Estimated by a model fitted to DFT

compound; symmetry; system; method; result
bixbyite In2O3; Ia-3; Na–H defect pair (Na(In)–H(i)); estimated HSE; pairing energy for (Na(In)–H(i))• formed from Na(In)× + H(i)• (positive means attraction) 0.81 eV
diamond cubic Si; Fd-3m; B on Si's site next to vanadium (V, which isn't a vacancy) on Si's site; surrogate HSE; pairing energy for (B(Si)–vanadium(Si))× formed from B(Si)′ + vanadium(Si)• (positive means attraction) 0.54 eV
beta-Ga2O3; -; Ge–Lu defect pair (Ge(Ga)–Lu(Ga)); ML-estimated HSE; pairing energy for (Ge(Ga)–Lu(Ga))• formed from Ge(Ga)• + Lu(Ga)× (positive means attraction) 0.03 eV
ZB GaAs; -; Zr–vacancy defect pair (Zr(Ga)–Va(As)); surrogate HSE; pairing energy for neutral pair from neutral constituents (positive means attraction) 1.63 eV
monoclinic HfO2; -; Be–W defect pair (Be(Hf)–W(Hf)); ML-estimated HSE; pairing energy for Fermi level at the host's own trapped hole's level (positive means attraction) -0.2 eV
InGaZnO4; P2/m; Hf–Co defect pair (Hf(Ga)–Co(i)), ordered mixed crystal; ML-estimated HSE; pairing energy for Fermi level at the conduction band minimum (positive means attraction) -0.25 eV
zinc-blende ZnS; F-43m; Mn on Zn's site next to Sb on Zn's site; ML-predicted HSE; pairing energy for (Mn(Zn)–Sb(Zn))• formed from Mn(Zn)× + Sb(Zn)• (positive means attraction) 0.19 eV
4H-SiC; P6_3mc; Sn–vacancy defect pair (Sn(Si)–Va(Si)); ML-estimated HSE; pairing energy for (Sn(Si)–Va(Si))′′′ formed from Sn(Si)× + Va(Si)′′′ (positive means attraction) 0.22 eV
MgO; Fm-3m; F–Sn defect pair (F(O)–Sn(Mg)); estimated HSE; pairing energy for (F(O)–Sn(Mg))′ formed from F(O)• + Sn(Mg)′ + e⁻ (positive means attraction) 1.53 eV
cubic Sc2O3; Ia-3; Mg on Sc's site next to interstitial Cr; ML-predicted HSE; pairing energy for (Mg(Sc)–Cr(i))′′ formed from Mg(Sc)′ + Cr(i)′ (positive means attraction) 0.03 eV
argutite (GeO2); -; B–Ca defect pair (B(Ge)–Ca(Ge)); ML-estimated HSE; pairing energy for neutral pair from neutral constituents (positive means attraction) 1.62 eV
CuAu-I ordered In0.5Ga0.5As; P-4m2; Sc–Ta defect pair (Sc(Ga)–Ta(Ga)), ordered mixed crystal; ML-HSE; pairing energy for (Sc(Ga)–Ta(Ga))• formed from Sc(Ga)× + Ta(Ga)• (positive means attraction) 0.06 eV